Predictions of a model fitted to DFT

Compound; Space group; Theory; Remark; Result
In0.625Al0.1875Ga0.1875As/Ge on In0.25Ga0.75As(001); -; ML-HSE06 + spin-orbit coupling; this method failed a lab check; conduction band offset ΔEc (positive if lower in In₀.₆₂₅Al₀.₁₈₇₅Ga₀.₁₈₇₅As) 0.11 eV
La₂WO₅; I4/m, No. 87; ML-HSE06; -; ion-clamped dielectric constant 4.91
K2Si4O9; P63/m; ML-PBE0; without LO-TO splitting; ω_max(Γ) 1199 cm^-1
HfSi/c-BN (110) contact; -; ML-r2SCAN with HSE06 band edges; this method failed a lab check; Schottky barrier height for electrons 3.21 eV
Fe₂Co₃Rh₃; I4/mmm, No. 139; ML-r²SCAN; -; bulk elastic modulus 212 GPa
KTiTaO5; Pnma; ML-HSE06 with spin-orbit coupling where it matters, averaged at 300 K, over all directions; -; ⟨mh*⟩ (HSE06) 4.0 m_0
Ba₀.₉Sc₀.₁O₁.₀₅ gate dielectric on GaN; -; ML-r2SCAN with hybrid band edges; "a learned potential made the glass; this method failed a lab check"; conduction-edge offset (Ba₀.₉Sc₀.₁O₁.₀₅ relative to GaN) 0.85 eV
HfGeF₈; C2/c, No. 15; ML-r2SCAN+rVV10; -; hole effective mass 13.7 m_0